Compound; Space group; System; Method; Remark; Result
Sc₂Se₃; C2/m; Seᵢ, in the growth that favours it most; ML-r²SCAN+rVV10 with HSE06 band edges; further charges may be stable; formation energy (charge 0, Fermi level at VBM) 1.74 eV
In₃PO₄; P6₃; Hᵢ, in the growth that favours it most; ML-r²SCAN with HSE06 band edges; further charges may be stable; formation energy (charge +1, Fermi level at VBM) 1.10 eV
IrSnPSe3; P-1; -; ML-r²SCAN+rVV10; -; predicted change in the smallest direct energy gap per unit volumetric strain 2.24 eV
film of cubic InAs(110) on tetragonal BaTe₂(101); -; -; ML-r²SCAN+rVV10 with HSE06 band edges; -; conduction band offset (InAs relative to BaTe₂) -1.00 eV
Ca6NbIn5AgRh4; Im-3m; -; ML-DFT (r2SCAN); -; formation enthalpy with spin-orbit coupling -0.44 eV atom⁻¹
Tl3BiLa2Se6; C2/m; -; ML-r²SCAN+SOC; -; conduction band spin splitting parameter α_c 0.0000 eV Å
monoclinic Li₃Sc₂P₃O₁₂; -; -; ML-r²SCAN shifted to the HSE06 gap; -; zero-frequency electronic birefringence Δn(0) 0.0165
Ta₃Bi₂RbCs₂O₁₂; P2₁/m; -; ML-DFT (r2SCAN); -; r2SCAN-calculated gap in the absence of spin-orbit effects 2.98 eV
Ba3SnHg3Ge3Te10; I4/mcm; -; ML-r²SCAN+rVV10; -; atomic volume 34.1 Å3/atom
ZnAlTaZr₂O₉; P2₁; -; ML-r²SCAN shifted to the HSE06 gap; -; optical anisotropy Δn (589 nm) 0.067
Bi₃MnZr₅; P4₂/nmc; -; ML-DFT (r2SCAN); -; ε_2^inter(1 eV) 31.9
Be₇P₃ON₉; Pmm2; -; ML-r²SCAN+SOC; -; conduction band spin splitting parameter α_c 0.0340 eV Å
ordered SnAs₀.₇₅Sb₀.₂₅; P4/mmm; -; ML-DFT (r2SCAN); -; elastic constant C12 50 GPa
Hf₂Y₆Si₄O₂₁; P2₁; -; ML-DFT (r2SCAN); -; centre of the most intense infrared absorption band 852 1/cm
Sn₅AsSe; P4/mmm; -; ML-DFT (r2SCAN); -; net magnetic moment μ 0.000 μB/atom
Pt₂Mo₁₀Ni₅Nb₃; Amm2; -; ML-DFT (r2SCAN); -; hydrostatic bulk modulus 258 GPa